CsRb3Gd4Cl16 (P4/mnc, #128) by ML-r2SCAN+rVV10 -> mean κ_lat at room temperature with no phonon–isotope scattering (r2SCAN phonon BTE) 0.52 W/m-K